Machine-learning estimates, not calculations

formula; symmetry; system; functional; result
zinc-blende GaSb; -; first-neighbour pair formed by the Mn_Ga substitutional defect and an interstitial K atom; ML-predicted HSE06; binding energy (positive if they attract) (Mn_Ga(-1) + K_i(+1) → Mn_Ga–K_i(0)) 0.4 eV
zinc-blende GaAs; F-43m; complex of a Sn atom occupying a Ga site and interstitial Cl; ML-predicted HSE06; pair binding energy at total charge 0 0.44 eV